Q: What does ML-r²SCAN give for Ca4LaZn5 [#123]?
A: The ΔEf is -0.24 eV atom⁻¹.

Task: estimate the ML-r2SCAN+rVV10 result for CrHfO7Ti [#148].
Answer: ΔEf -2.78 eV atom⁻¹

Task: estimate the ML-r²SCAN result for GeHf8 [#139].
Answer: ΔEf -0.09 eV atom⁻¹

Task: estimate the ML-r²SCAN result for CaAgMgRu [F-43m].
Answer: ΔEf 0.06 eV atom⁻¹